Rough figures, taken from calculations and perturbed at random.

Going by approximate r2SCAN, the E_rel (lowest found at r = 4.14 Å, q = +1, zero at the nearest pair) for Mg on Al's site next to a vacancy of O in rhombohedral LaAlO3 (R-3c) should be -0.25 eV.
For a system consisting of the nitrogen-silicon pair (NC–SiC) in cubic diamond (C), the approximate r2SCAN E_rel (lowest found at r = 3.56 Å, q = +1, zero at the nearest pair) is about 1.17 eV.
Applied to As on Ge's site next to As on Ge's site in rutile GeO2 (P42/mnm), approximate r2SCAN gives the E_rel (lowest found at r = 4.41 Å, q = +2, zero at the nearest pair) as -0.05 eV.
This section concerns the aluminum-nitrogen pair (AlHf–NO) in HfZrO4 (Pc, alloy with ordered site occupancy), whose E_rel (lowest found at r = 4.09 Å, q = -2, zero at the nearest pair) in approximate r2SCAN is -0.09 eV.
Going by approximate r2SCAN, the E_rel (lowest found at r = 3.73 Å, q = -1, zero at the nearest pair) for Be on Ga's site next to P on N's site in wurtzite GaN (P63mc) (remark: Be_Ga–P_N can rearrange into a lower defect) should be 0.32 eV.
The approximate r2SCAN E_rel (lowest found at r = 3.64 Å, q = -2, zero at the nearest pair) for C on N's site next to Ca on Al's site in wurtzite AlN (P63mc) is about -0.61 eV.
For the carbon-zirconium pair (CO–ZrHf) in monoclinic HfO2 (P21/c), approximate r2SCAN gives the E_rel (lowest found at r = 4.24 Å, q = -2, zero at the nearest pair) as about 0.03 eV.
Estimated E_rel (lowest found at r = 3.83 Å, q = +3, zero at the nearest pair) for the zirconium-vacancy pair (ZrIn–VO) in c-In2O3 (approximate r2SCAN): -0.30 eV.
